We used a machine-learned model to estimate what the named method would give for every value below; these are not calculations or measurements. Some random noise has been added.

Q: What is the ML-HSE06 association energy for neutral defects (energy released on pairing) for a rhenium atom occupying a silicon lattice site paired with a ruthenium atom occupying a silicon lattice site in zinc-blende Si0.5Ge0.5 (ordered alloy structure)? A: 0.2 eV.
In the ML-HSE06 description of the Cu interstitial attached to the Mg4V cluster in diamond-cubic Ge (#227) (remark: all defects neutral), the interstitial-to-cluster binding energy is 1.9 eV.
Method: ML-HSE06; property: full dissociation energy (cost of separating the cluster into a vacancy and individual dopants, all neutral); structure: the vacancy-centred InP2V cluster in diamond cubic silicon; value: about 5.43 eV.
System: a cluster of two Be and two Sn substituted next to a vacancy in Ge; functional: ML-HSE06; overall cluster binding energy (all species neutral, positive when more stable than the fully separated parts): about 2.5 eV.
If ML-HSE06 is used for Mo on Si's site next to interstitial Au in diamond cubic Si (Fd-3m), the resulting Eb for neutral pair from neutral constituents (isolated defects minus complex) is 3.08 eV.
Note that the ML-HSE06 overall binding energy for a single As2V defect in diamond-cubic Ge (remark: all defects neutral) is 3.1 eV.
